KTi₂Nb₂TlO₁₁ (space group #45) was studied in ML-HSE06, where its predicted bandgap equals 3.49 eV.